We used a machine-learned model to estimate what the named method would give for every value below; these are not calculations or measurements. Some random noise has been added.

Result for Cu(111) on Y2O3(110) with 3.8 atoms of carbon per square nanometre between them (remark: not checked against measurements), estimated r2SCAN meta-GGA level, relaxed interfacial work of separation: 0.92 J/m².
Question: For Ir(111) on Ru-terminated RuSi(111) with 4.6 atoms of oxygen per square nanometre between them (remark: this method has passed no lab check, and failed one on pairs that react), what is the relaxed separation work (lower of the values for leaving the impurity on the film or on the substrate) in estimated r2SCAN+rVV10? Answer: 2.7 J/m².
Next is an overlayer of Sb(0001) on LaOBr(001) with 7.3 oxygen atoms per square nanometre at the buried interface (remark: not checked against measurements), where estimated r2SCAN meta-GGA puts the relaxed work of adhesion at 0.0 J/m².
Turning to Cu(111) on SrF2(110) with 12.8 chlorine atoms per square nanometre between them (remark: not checked against measurements), the estimated r2SCAN meta-GGA relaxed separation work (lower of the values for leaving the impurity on the film or on the substrate) amounts to 0.1 J/m².
The estimated r2SCAN+rVV10 data give the work of separation for Pt(001) in contact with Pd2Si(11-21) across an interface containing 7.5 atoms/nm² of nitrogen (remark: this method has passed no lab check, and failed one on pairs that react) as 2.5 J/m².
Within estimated r2SCAN meta-GGA, the relaxed work of separation (cost per unit area of detaching the film, with the impurity on the more favourable face) for the Cu(001)/ZrC(110) stack with boron at 2/3 monolayer coverage between the layers (remark: not checked against measurements) comes to 2.1 J/m².
The estimated r2SCAN meta-GGA number for the relaxed work of adhesion of the interface between Ru(0001) and baddeleyite-type HfO2(001) containing 5.1 atoms/nm² of chlorine (remark: not checked against measurements) is about 0.0 J/m².
In the case of the Ag(001)/PtCoO2(01-12) interface after the addition of 3.5 carbon atoms per square nanometre (remark: not checked against measurements), the separation energy per unit area (after relaxation, impurity kept on the side that minimizes the energy) from estimated r2SCAN meta-GGA is 1.6 J/m².
The value we adopt for the estimated r2SCAN+rVV10 relaxed separation work (lower of the values for leaving the impurity on the film or on the substrate) of a layer of RuAl(110) on a substrate of WC-terminated W2C(110) with chlorine at 0.83 monolayer coverage sandwiched between them (remark: this method has passed no lab check, and failed one on pairs that react) is about 2.1 J/m².
The estimated r2SCAN+rVV10 functional places the relaxed separation work (lower of the values for leaving the impurity on the film or on the substrate) for TiSi(001) covered first with titanium at 0.95 monolayer coverage and then with Al3Sc(111) (remark: this method has passed no lab check, and failed one on pairs that react) at 3.37 J/m².
